| crystal | symmetry | system | functional | remark | result |
|---|---|---|---|---|---|
| La3Fe5Si3SbC | P3m1 | - | ML-DFT-r2SCAN | - | plasma frequency ωp 1.3 eV |
| Cu2Zn2Mn2Ca8P9 | P3m1 | (0001) facet | ML-r2SCAN+rVV10 | - | ionisation energy 3.8 eV |
| Hf3AlN(001)/AgInS2(101) | - | - | ML-r2SCAN+rVV10 with HSE06 band edges | this method failed a lab check | Schottky barrier Φn 0.0 eV |
| crystalline Si3TiN4/amorphous HfO2 | - | - | ML-DFT-r2SCAN | a learned potential made the glass; this method failed a lab check | metal gate effective work function 3.8 eV |
| ScRhPd2 | P4/mmm | - | ML-DFT-HSE06 | - | predicted E_gap 0.0 eV |
| Sr8P5F | P1 | phosphorus vacancy | ML-DFT-HSE06 | further charges may be stable | acceptor ionization energy (0/-) 2.0 eV |
| SnRb2S3 | C2/m | - | ML-r2SCAN+rVV10 | - | modulus of elasticity in shear 7 GPa |
| MgSr2N2 | Ibam | strontium antisite on the magnesium site, growth conditions giving the lowest defect formation energy | ML-r2SCAN with HSE06 band edges | further charges may be stable | energy of defect formation with the Fermi level at the gap centre 1.3 eV |
| KNbO3/LaGa0.5Sc0.5O3 on CaZr0.75Ti0.25O3(001) | - | - | an ML model of a dielectric-dependent hybrid + SOC | this method failed a lab check | conduction band offset (LaGa0.5Sc0.5O3 relative to KNbO3) 3.6 eV |
| La2Pt5Ga4 | Fmmm | - | ML-DFT-r2SCAN | - | plasma frequency ωp 3.4 eV |
| NbC(100)/1L HfSe2 contact | - | - | ML-r2SCAN+rVV10 | - | unrelaxed work of separation W_sep 0.8 J/m2 |
| AlxGa1−xN (x = 0.125)–In0.1875Al0.4375Ga0.375N heterointerface on Al0.6875Ga0.3125N(10−10) | - | - | ML-HSE06 + SOC | this method failed a lab check | valence band offset (Al0.125Ga0.875N relative to In0.1875Al0.4375Ga0.375N) 0.0 eV |